Estimated by a model fitted to DFT

Within ML-r²SCAN+rVV10, BaNbO3(100)/ZrSi2(001) is found to have a work of separation of 1.63 J/m².
Cu3Sn(100)/Th(111) was studied in ML-r²SCAN+rVV10, where its work of separation equals 2.51 J/m².
Ca(001) on NiSi(210) (MnP structure) was studied in ML-r²SCAN+rVV10 (remark: this method has passed no lab check, and failed one on pairs that react), where its work of separation equals 2.47 J/m².
Within ML-r²SCAN+rVV10, YCu5(10-10)/ZnCO3(10-14) (remark: this method failed a lab check: work of separation) is found to have a work of separation of 1.39 J/m².
Pt(100)/TaNi2(001) was studied in ML-r²SCAN+rVV10, where its work of separation equals 5.1 J/m².
AlTi4N3(0001)/Fe(111) was studied in ML-r²SCAN+rVV10, where its work of separation equals 4.49 J/m².
NbP(103)/AlB2(0001) was studied in ML-r²SCAN+rVV10, where its work of separation equals 2.57 J/m².
NbTe4(110)/Nb2O5(001) was studied in ML-r²SCAN+rVV10 (remark: this method failed a lab check: work of separation), where its work of separation equals 0.28 J/m².
Ti3AlC(110)/V(110) was studied in ML-r²SCAN+rVV10, where its work of separation equals 4.55 J/m².
Within ML-r²SCAN+rVV10, Na2Te(111)/Zr3GeO8(103) is found to have a work of separation of 0.92 J/m².
Within ML-r²SCAN+rVV10, ZrRh3(100)/InAs(100) (remark: this method failed a lab check: work of separation) is found to have a work of separation of 3.42 J/m².
Zr(10-10)/LaMg3(100) was studied in ML-r²SCAN+rVV10, where its work of separation equals 2.29 J/m².
Within ML-r²SCAN+rVV10, a film of Ba(110) on B-terminated aluminium diboride-structured TaB2(0001) (remark: this method has passed no lab check, and failed one on pairs that react) is found to have a work of separation of 2.59 J/m².
YPd3(110)/LaGaO3(100) was studied in ML-r²SCAN+rVV10 (remark: this method failed a lab check: work of separation), where its work of separation equals 2.17 J/m².
Within ML-r²SCAN+rVV10, F-43m AlAs(110) on I-42d AgInS2(110) is found to have a work of separation of 1.6 J/m².
Fddd BaAu2P4(001) on I41/amd TiO2(101) was studied in ML-r²SCAN+rVV10, where its work of separation equals 0.66 J/m².